Learned estimates of DFT results for known or invented materials:

Task: estimate the ML-r2SCAN+rVV10 with HSE06 band edges result for a NaBr(100)/Lu₂WO₆(100) stack, fit 2.
Answer: VBO (NaBr − Lu₂WO₆) 0.63 eV

Q: What does ML-r2SCAN+rVV10 with HSE06 band edges give for a CsPbCl₃(110)/orthorhombic SnO(100) stack?
A: The VBO (CsPbCl₃ − SnO) is -0.41 eV.